Surrogate-model predictions

With ML-predicted r²SCAN+rVV10, we obtain for a Ni (111)/BaNb4O6 (001) junction a work of separation (WoS) of 1.87 J m-2. With ML-predicted r²SCAN+rVV10, we obtain for an IrO2 (101)/YZn (100) junction a work of separation (WoS) of 6.03 J m-2. With ML-predicted r²SCAN+rVV10, we obtain for P4/mmm MnIr(112) on Pm-3m VRh3(100) a work of separation (WoS) of 4.73 J m-2. With ML-predicted r²SCAN+rVV10, we obtain for a Cr (110)/BeTe (110) junction (remark: this method failed a lab check: work of separation) a work of separation (WoS) of 1.86 J m-2. Calculations on a Gd3BiO3 (20-1)/Si (111) junction with ML-predicted r²SCAN+rVV10 yield a work of separation (WoS) of 2.37 J m-2. With ML-predicted r²SCAN+rVV10, we obtain for Ba(110) on ZnWO4(010) (wolframite structure) (remark: this method failed a lab check: a work of adhesion's change between two substrates) an interfacial cleavage energy of 1.45 J m-2. Calculations on Pm-3m FeNi3(110) on Cmcm TiSi2(010) with ML-predicted r²SCAN+rVV10 yield a work of separation (WoS) of 5.02 J m-2. With ML-predicted r²SCAN+rVV10, we obtain for a rhombohedral Al2O3 (0001)/SrZn2P2 (0001) junction a work of separation (WoS) of 1.11 J m-2. With ML-predicted r²SCAN+rVV10, we obtain for Immm V3B4(110) on Fm-3m CaS(100) (remark: this method failed a lab check: work of separation) a work of separation (WoS) of 1.21 J m-2. Calculations on a ZrSi (010)/Hf3Ge (100) junction with ML-predicted r²SCAN+rVV10 yield a work of separation (WoS) of 3.27 J m-2. With ML-predicted r²SCAN+rVV10, we obtain for Fm-3m SrF2(110) on P31c Ge3N4(10-10) a work of separation (WoS) of 1.21 J m-2. With ML-predicted r²SCAN+rVV10, we obtain for a Bi2Al4O9 (100)/BaSrTi2O6 (100) [perovskite (110)] junction a work of separation (WoS) of 0.96 J m-2. Calculations on a Te2SO7 (010)/BaS (100) junction with ML-predicted r²SCAN+rVV10 yield a work of separation (WoS) of 0.18 J m-2. Calculations on a RuO2 (100)/tetragonal MoO2 (100) junction with ML-predicted r²SCAN+rVV10 yield a work of separation (WoS) of 0.81 J m-2. With ML-predicted r²SCAN+rVV10, we obtain for an Ag3Sn (100)/BaCu2O2 (100) junction (remark: this method failed a lab check: work of separation) a work of separation (WoS) of 0.99 J m-2. With ML-predicted r²SCAN+rVV10, we obtain for a NbAs (103)/Pt2Si (101) junction a work of separation (WoS) of 2.07 J m-2. Calculations on Fm-3m Co2FeAl(110) on Fddd Ag2SO4(011) with ML-predicted r²SCAN+rVV10 (remark: this method failed a lab check: work of separation) yield a work of separation (WoS) of 1.55 J m-2. With ML-predicted r²SCAN+rVV10, we obtain for a ThOS (001)/CaMgC2O6 (21-34) junction a work of separation (WoS) of 0.66 J m-2. Calculations on a WN (0001)/TiGa3 (112) junction with ML-predicted r²SCAN+rVV10 yield a work of separation (WoS) of 4.46 J m-2. Calculations on an Y3Ge5 (011)/AgBr (100) junction with ML-predicted r²SCAN+rVV10 (remark: this method failed a lab check: work of separation) yield a work of separation (WoS) of 1.11 J m-2. With ML-predicted r²SCAN+rVV10, we obtain for Pb(111) on SrHfO3(001) (orthorhombic perovskite structure) (remark: this method failed a lab check: a work of adhesion's change between two substrates) an interfacial cleavage energy of 0.62 J m-2. Calculations on a Nb3B4 (001)/Na4OI2 (001) junction with ML-predicted r²SCAN+rVV10 (remark: this method failed a lab check: work of separation) yield a work of separation (WoS) of 0.64 J m-2. Calculations on an Ag2F (01-11)/Pd (110) junction with ML-predicted r²SCAN+rVV10 yield a work of separation (WoS) of 2.15 J m-2. Calculations on an Au (111)/Ba2ZrS4 (001) junction with ML-predicted r²SCAN+rVV10 (remark: this method failed a lab check: work of separation) yield a work of separation (WoS) of 0.86 J m-2.